Surrogate-model predictions

| formula | method | remark | work of separation W_sep [J m⁻²] |
|---|---|---|---|
| cubic CoSi(111) with a tetragonal MoSi2(001) overlayer | ML-estimated r2SCAN+rVV10 | - | 4.3 |
| R-3m PdCoO2(01-12) on I-42m Cu2CdSiTe4(110) | ML-estimated r2SCAN+rVV10 | this method failed a lab check: work of separation | 0.87 |